Machine-learning estimates, not calculations

Formula, Symmetry, Case, Functional, Result
β-gallia, C2/m, pair made of Zr incorporated on the Ga sublattice and K in an interstitial position, ML-predicted hybrid DFT (HSE06), "Eb (neutral pair from neutral constituents, positive = bound) -0.35 eV"
α-quartz silicon dioxide, P3_221, pair made of P incorporated on the Si sublattice and S incorporated on the O sublattice, surrogate hybrid DFT (HSE06), "Eb (P_Si^-1 + S_O^0 → (P_Si-S_O)^-1, positive = bound) 1.2 eV"
4H-carborundum, -, pair made of Mo incorporated on the C sublattice and N in an interstitial position, ML-predicted hybrid DFT (HSE06), "Eb (neutral pair from neutral constituents, positive = bound) 1.61 eV"
monoclinic zirconium oxide, -, pair made of Fe incorporated on the Zr sublattice and C in an interstitial position, estimated hybrid DFT (HSE06), "Eb (EF = Ev + Eg/2, positive = bound) 2.02 eV"
wurtzite AlN, P63mc, Cl on N's site next to interstitial Na, surrogate hybrid DFT (HSE06), "Eb (Cl_N^0 + Na_i^+1 + e⁻ → (Cl_N-Na_i)^0, positive = bound) 0.99 eV"
hexagonal boron nitride, -, pair made of C incorporated on the N sublattice and Sr incorporated on the B sublattice, estimated hybrid DFT (HSE06), "Eb (C_N^0 + Sr_B^0 → (C_N-Sr_B)^0, positive = bound) 1.75 eV"
monoclinic hafnium zirconate (HfZrO4), Pc, "pair made of Ca incorporated on the Zr sublattice and Mg incorporated on the Zr sublattice, long-range-ordered alloy", estimated hybrid DFT (HSE06), "Eb (Ca_Zr^-2 + Mg_Zr^-2 → (Ca_Zr-Mg_Zr)^-4, positive = bound) -0.53 eV"
gallium(III) nitride (GaN), -, pair made of Be incorporated on the Ga sublattice and Ti incorporated on the Ga sublattice, surrogate hybrid DFT (HSE06), "Eb (Be_Ga^-1 + Ti_Ga^+1 → (Be_Ga-Ti_Ga)^0, positive = bound) 0.58 eV"